Values estimated by a neural network for materials that may not exist:

ML-r²SCAN+D4 gives monoclinic Sb2H6Pt4C9N3F12 (P21/c) an estimated band gap of 0.3 eV. ML-r2SCAN predicts that CaMgAl4F16 (C2/m) has an estimated band gap of 7.7 eV. ML-r2SCAN predicts that ScPtSi2 (P4/mmm) has an estimated band gap of 0.0 eV. ML-r²SCAN+rVV10 predicts that rhombohedral Mo2NbO4Se2 (R3m) has an estimated band gap of 0.0 eV. ML-r2SCAN predicts that monoclinic Sc6Ge2SeS3 (C2/m) has an estimated band gap of 0.0 eV. ML-r2SCAN predicts that tetragonal Mo5VSi2 (P-4m2) has an estimated band gap of 0.0 eV. ML-r2SCAN gives tetragonal Cu3CoSc4 (P4/mmm) an estimated band gap of 0.0 eV. ML-r2SCAN gives Nd3Ga5O12 (Ia-3d) (remark: 4f levels left out) an estimated band gap of 4.0 eV. ML-r2SCAN predicts that orthorhombic In9Ni3Ge2W2 (Amm2) has an estimated band gap of 0.0 eV. ML-vdW-DF-cx gives triclinic Ti7TeO16 (P1) an estimated band gap of 1.7 eV. ML-r2SCAN predicts that Hf5Cd6Ge5O24 (P1) has an estimated band gap of 2.2 eV. ML-r2SCAN gives triclinic Al4Pa4SeS3N8 (P1) an estimated band gap of 1.6 eV.